Output of a DFT surrogate for possibly hypothetical materials

Crystal  Symmetry  System  Method  Result
HfMoB2  No. 225  -  ML-r2SCAN  imaginary part of the interband dielectric function at 0.5 eV 71
ScPd2Ge  No. 123  -  ML-r2SCAN  reflectivity for light of wavelength 650 nm 54.4 %
Cd2GeN4(101) surface  No. 62  -  ML-r2SCAN  estimated Eg(surface) 0.73 eV
Tb2MgGe2  No. 127  neutral terbium-site vacancy (VTb), at the Tb-rich extreme  ML-r2SCAN  defect formation energy without geometry optimisation 3.90 eV